Surrogate-model predictions

* θ-Al2O3 (C2/m), Se–Lu defect pair (Se_{O}–Lu_{Al}): ML-HSE binding energy (positive if they attract) (Lu_Al(+1) + Se_O(+2) → Lu_Al–Se_O(+3)) 0.71 eV
* α-quartz O2Si (P3221), Ca–Ag defect pair (Ca_{Si}–Ag_{Si}): ML-predicted HSE (remark: shallow levels aren't counted) transition level above valence band (+1/0) 1.06 eV
* Si (Fd-3m), Ru_{i} diffusion, diamond-cubic, 1+ charge state: ML-predicted HSE migration barrier 1.02 eV
* monoclinic HfO2 (P21/c), N on O's site next to a vacancy of O: surrogate HSE (remark: shallow levels aren't counted) transition level above valence band (-1/-2) 5.57 eV
* CSi (P63mc), Ti_{i} diffusion, 4H, 1+ charge state: ML-HSE migration barrier 2.85 eV
* wurtzite GaN (P63mc), Zn–W defect pair (Zn_{Ga}–W_{Ga}): ML-estimated HSE binding energy (positive if they attract) (W_Ga(+3) + Zn_Ga(-1) → W_Ga–Zn_Ga(+2)) 1.42 eV
* β-N4Si3, S–In defect pair (S_{N}–In_{Si}): surrogate HSE (remark: shallow levels aren't counted) transition level above valence band (0/-2) 4.98 eV
* O2Zr (P42/nmc), Vac_{Zr}-mediated B_{Zr} diffusion, tetragonal, 5- charge state: surrogate r²SCAN migration barrier 2.28 eV
* α-quartz GeO2, Mg–Be defect pair (Mg_{Ge}–Be_{Ge}): estimated HSE (remark: shallow levels aren't counted) transition level above valence band (-1/-2) 3.34 eV
* w-AlN, Ti–Sn defect pair (Ti_{Al}–Sn_{Al}): estimated HSE (remark: shallow levels aren't counted) transition level above valence band (+2/+1) 2.94 eV
* B4 OZn, vacancy–Mo defect pair (Vac_{Zn}–Mo_{Zn}): estimated HSE (remark: shallow levels aren't counted) transition level above valence band (+1/0) 1.48 eV
* cubic AsGa, Na–As defect pair (Na_{i}–As_{i}): ML-estimated HSE binding energy (positive if they attract) (As_i(-1) + Na_i(+1) → As_i–Na_i(0)) 0.75 eV